Estimates from a network trained on simulations (not simulated directly).

Compound  Space group  Case  Theory  Remark  Result
Bi₂O₁₀Se₃  #15  F substitutional on O  an ML model of the study of a defect (r²SCAN, against HSE06's band edges)  further charges may be stable  formation energy of the defect with the Fermi level at mid-gap, under growth conditions that favour it 0.84 eV
MgSe  #216  Mg monovacancy, defect formation energy minimized over growth conditions  ML-r²SCAN+rVV10 with HSE06 band edges  further charges may be stable  formation energy for EF in the middle of the band gap 1.85 eV
SrThF6  Cmme  interstitial Sr, in the growth that favours it most  ML-r²SCAN with HSE06 band edges  further charges may be stable  formation energy for EF in the middle of the band gap -1.37 eV
Ba₂O₈Sn₃  #12  interstitial H, defect formation energy minimized over growth conditions  ML-r²SCAN with HSE06 band edges  further charges may be stable  formation energy for EF in the middle of the band gap -0.14 eV
Li2MgSi  P-43m  Ni on Si's site, in the growth that favours it most  ML-r²SCAN with HSE06 band edges  further charges may be stable  formation energy for EF in the middle of the band gap 1.57 eV
ordered Ga₀.₅Al₀.₅P  #115  Mg substitutional on Ga, defect formation energy minimized over growth conditions  ML-r²SCAN with HSE06 band edges  further charges may be stable  formation energy for EF in the middle of the band gap 0.52 eV
SrZnAsF  P4/nmm  Zn vacancy, in the growth that favours it most  ML-r²SCAN with HSE06 band edges  further charges may be stable  formation energy for EF in the middle of the band gap 0.21 eV
Ag₂AlGaTe₄  #82  Si substitutional on Al, defect formation energy minimized over growth conditions  ML-r²SCAN+rVV10 with HSE06 band edges  further charges may be stable  formation energy for EF in the middle of the band gap 0.76 eV
ordered MgTe₀.₂₅Se₀.₇₅  #160  Al substitutional on Mg, defect formation energy minimized over growth conditions  ML-r²SCAN+rVV10 with HSE06 band edges  further charges may be stable  formation energy for EF in the middle of the band gap -0.07 eV
AsBaSe₃  #14  F substitutional on Se, defect formation energy minimized over growth conditions  ML-r²SCAN+rVV10 with HSE06 band edges  further charges may be stable  formation energy for EF in the middle of the band gap 1.22 eV
InSe  #194  interstitial C  an ML model of the study of a defect (r²SCAN+rVV10, against HSE06's band edges)  further charges may be stable  formation energy of the defect with the Fermi level at mid-gap, under growth conditions that favour it 4.55 eV
BaZrO3  R-3c  Al on Zr's site, in the growth that favours it most  ML-r²SCAN with HSE06 band edges  further charges may be stable  formation energy for EF in the middle of the band gap 0.34 eV
GeN₄Sr₄  #15  Cu substitutional on Ge  an ML model of the study of a defect (r²SCAN, against HSE06's band edges)  further charges may be stable  formation energy of the defect with the Fermi level at mid-gap, under growth conditions that favour it 2.06 eV
Ge₄Lu₆O₁₇  #13  interstitial H, defect formation energy minimized over growth conditions  ML-r²SCAN with HSE06 band edges  further charges may be stable  formation energy for EF in the middle of the band gap 0.52 eV
Cu₄P₁₀Sn  #160  Rh substitutional on P, defect formation energy minimized over growth conditions  ML-r²SCAN with HSE06 band edges  further charges may be stable  formation energy for EF in the middle of the band gap 2.11 eV
Cd3Te2S  P3m1  N on S's site  an ML model of the study of a defect (r²SCAN+rVV10, against HSE06's band edges)  further charges may be stable  formation energy of the defect with the Fermi level at mid-gap, under growth conditions that favour it 2.85 eV